Crystal	Space group	Method	Spin polarisation of current [%]
YVSb₂Pd₂	Cmmm	ML-r²SCAN+rVV10	-10
La₈ZrCo₂	C2/m	ML-DFT (r2SCAN)	3